Approximate values from a learned model (not first-principles results)

ML-r2SCAN with HSE06 band edges run on YAl3(BO3)4 in R32, Zr on Y's site (remark: further charges may be stable) finished: transition level above valence band (+1/0) = 4.70 eV
ML-DD-RSH-CAM run on SmVO4 in I41/amd, Fe on Sm's site (remark: further charges may be stable; 4f levels left out) finished: transition level above valence band (+1/0) = 0.76 eV
ML-r2SCAN+rVV10 with HSE06 band edges run on As2SeS2 in P21/c, Fe on As's site (remark: further charges may be stable) finished: transition level above valence band (+1/0) = 0.19 eV
ML-hybrid DFT (HSE06) run on Ag2BeSnSe4 in I-4, F on the Se site (FSe) (remark: further charges may be stable) finished: transition level above valence band (+1/0) = 0.59 eV